Estimated by a model fitted to DFT

With ML-estimated r2SCAN+rVV10, we obtain for a hexagonal AlB2(10-11)/orthorhombic V3B4(001) stack a work of separation of 4.54 J/m^2.

Calculations on I41/amd Mo2N(101) on P63/mmc AlTi4N3(0001) with ML-estimated r2SCAN+rVV10 yield a work of separation of 4.66 J/m^2.

With ML-estimated r2SCAN+rVV10, we obtain for a cubic Pd(100)/hexagonal Ru(0001) stack a work of separation of 4.42 J/m^2.

With ML-estimated r2SCAN+rVV10, we obtain for a tetragonal Nb4N5(100)/cubic SrS(100) stack (remark: this method failed a lab check: work of separation) a work of separation of 1.02 J/m^2.

With ML-estimated r2SCAN+rVV10, we obtain for I4/mcm Hf2Ge(101) on I41/amd Mo2N(001) a work of separation of 3.43 J/m^2.

With ML-estimated r2SCAN+rVV10, we obtain for a hexagonal LiPd(0001)/rhombohedral TlBiS2(0001) stack (remark: this method failed a lab check: work of separation) a work of separation of 0.64 J/m^2.

Calculations on a tetragonal TiAl3(001)/trigonal Nd2O2Se(01-11) stack with ML-estimated r2SCAN+rVV10 (remark: this method failed a lab check: work of separation) yield a work of separation of 1.58 J/m^2.

Calculations on a tetragonal Cu2ZnSnS4(100)/tetragonal BaO2(001) stack with ML-estimated r2SCAN+rVV10 yield a work of separation of 0.35 J/m^2.

Calculations on Ca(111) on Mg-ended KMgF3(001) (cubic perovskite structure) with ML-estimated r2SCAN+rVV10 (remark: this method failed a lab check: a work of adhesion's change between two substrates) yield a work of separation of 0.41 J/m^2.

Calculations on a hexagonal Pt2B(0001)/cubic Cu3Au(100) stack with ML-estimated r2SCAN+rVV10 yield a work of separation of 4.2 J/m^2.

Calculations on a monoclinic Pt6Si5(001)/cubic BAs(110) stack with ML-estimated r2SCAN+rVV10 (remark: this method failed a lab check: work of separation) yield a work of separation of 2.31 J/m^2.

Calculations on a rhombohedral B13C2(0001)/orthorhombic PbO(100) stack with ML-estimated r2SCAN+rVV10 (remark: this method failed a lab check: work of separation) yield a work of separation of 0.9 J/m^2.

With ML-estimated r2SCAN+rVV10, we obtain for Pm-3m SrTl(111) on C2/m Pt3Si(11-1) a work of separation of 2.56 J/m^2.

Calculations on a cubic Cu2O(110)/tetragonal CuAlTe2(110) stack with ML-estimated r2SCAN+rVV10 yield a work of separation of 1.21 J/m^2.

With ML-estimated r2SCAN+rVV10, we obtain for P63/mmc RhTe(10-10) on Fm-3m Co2MnSi(110) a work of separation of 2.36 J/m^2.

Calculations on an orthorhombic Fe3Al2Si4(010)/hexagonal Zr(0001) stack with ML-estimated r2SCAN+rVV10 yield a work of separation of 3.49 J/m^2.

Calculations on a trigonal TiSe2(0001)/trigonal MgO2H2(0001) stack with ML-estimated r2SCAN+rVV10 (remark: this method failed a lab check: work of separation) yield a work of separation of 0.3 J/m^2.

With ML-estimated r2SCAN+rVV10, we obtain for an orthorhombic SrSn(010)/TiSi2(021) (Cmcm) stack a work of separation of 1.17 J/m^2.

With ML-estimated r2SCAN+rVV10, we obtain for a tetragonal NbGa3(101)/hexagonal NbN(10-11) stack a work of separation of 3.15 J/m^2.

With ML-estimated r2SCAN+rVV10, we obtain for a hexagonal TaSi2(0001)/cubic Pb(100) stack a work of separation of 1.61 J/m^2.

Calculations on Fm-3m VH2(111) on R-3m B6As(0001) with ML-estimated r2SCAN+rVV10 (remark: this method failed a lab check: work of separation) yield a work of separation of 3.04 J/m^2.

With ML-estimated r2SCAN+rVV10, we obtain for a trigonal Ta2N(0001)/hexagonal Re(10-10) stack a work of separation of 6.53 J/m^2.

Calculations on a tetragonal V3B2(100)/tetragonal YSi2(103) stack with ML-estimated r2SCAN+rVV10 yield a work of separation of 3.45 J/m^2.

Calculations on P6/mmm TaB2(0001) on R-3c Ti2O3(0001) with ML-estimated r2SCAN+rVV10 yield a work of separation of 3.39 J/m^2.